Neural-network predictions for real and hypothetical materials

non-crystalline tellurium zirconium hafnium oxide (Zr/(Te+Zr+Hf) = 0.42, Hf/(Te+Zr+Hf) = 0.1) was studied in ML-r2SCAN+rVV10 (remark: a learned potential made the glass), where its modulus of elasticity equals 71 GPa. non-crystalline Ga-In-Sn-O (cation ratio Ga:In:Sn = 57:38:5) was studied in ML-r2SCAN+rVV10 (remark: a learned potential made the glass), where its modulus of elasticity equals 115 GPa. Within ML-r2SCAN+rVV10, non-crystalline SnLaAlInOx (Sn:La:Al:In = 37:24:21:18) (remark: a learned potential made the glass) is found to have a modulus of elasticity of 109 GPa. Within ML-r2SCAN+rVV10, amorphous In63Ga28Zn9 oxide (remark: a learned potential made the glass) is found to have a modulus of elasticity of 109 GPa.